A fitted model's guesses for materials that may not exist (not first-principles results).

At the ML-r2SCAN+rVV10 shifted to the HSE06 gap level, Ba5P2OSe (space group Cmc21) shows a refractive index at 589 nm (along c) of 3.0.
According to ML-r2SCAN+rVV10 shifted to the HSE06 gap, KBaP (space group Pnma) has a refractive index at 589 nm (along c) of 3.1.
According to ML-r2SCAN shifted to the HSE06 gap, KLi2CdH5 (space group Immm) has a refractive index at 589 nm (along c) of 1.9.
According to ML-r2SCAN+U shifted to the HSE06 gap, Ti2Mn4Ni3TeO16 (space group Cmcm) has a refractive index at 589 nm (along c) of 2.4.
According to ML-r2SCAN+rVV10 shifted to the HSE06 gap, SrGaAlS4 (space group P4/nbm) has a refractive index at 589 nm (along c) of 2.3.
According to ML-r2SCAN+U shifted to the HSE06 gap, PtCrTaO6 (space group P42nm) has a refractive index at 589 nm (along c) of 2.6.
At the ML-r2SCAN+rVV10 shifted to the HSE06 gap level, RbAuUSe3 (space group Cmcm) shows a refractive index at 589 nm (along c) of 3.0.
At the ML-r2SCAN shifted to the HSE06 gap level, Ag8TeS6 (space group Pmn21) shows a refractive index at 589 nm (along c) of 3.4.
At the ML-r2SCAN shifted to the HSE06 gap + SOC level, C8H20Br4Cl2O2Pb (space group P-1) shows a refractive index at 589 nm (along c) of 1.9.
According to ML-r2SCAN shifted to the HSE06 gap, La2PbS6 (space group Immm) has a refractive index at 589 nm (along c) of 3.2.
According to ML-r2SCAN shifted to the HSE06 gap, CsNa2NpO5 (space group Immm) has a refractive index at 589 nm (along c) of 1.9.
At the ML-r2SCAN shifted to the HSE06 gap level, HgAuF4 (space group I4/mcm) shows a refractive index at 589 nm (along c) of 2.0.
According to ML-r2SCAN+rVV10 shifted to the HSE06 gap, K2NaAlSb2 (space group Ibam) has a refractive index at 589 nm (along c) of 3.4.
According to ML-r2SCAN+rVV10 shifted to the HSE06 gap, Na4La3YS8 (space group R-3m) has a refractive index at 589 nm (along c) of 2.2.
At the ML-r2SCAN shifted to the HSE06 gap level, Sr2CaWO6 (space group C2/m) shows a refractive index at 589 nm (along c) of 2.1.
According to ML-r2SCAN+rVV10 shifted to the HSE06 gap, Cs4InI5 (space group I4) has a refractive index at 589 nm (along c) of 1.9.